{"formula": "Ca3 Ir4 P1 Sr8", "sg": "R-3m", "xc": "ML-r²SCAN+rVV10", "plasma energy ħω_p [eV]": 1.93}